# Surrogate-model predictions

Formula  Functional  Estimated energy gap of In0.4375Ga0.5625As0.375Sb0.625 [eV]
In0.4375Ga0.5625As0.375Sb0.625/In0.1875Al0.75Ga0.0625As0.8125Sb0.1875 interface, pseudomorphic on InP(001)  ML-HSE06 with spin–orbit coupling  0.338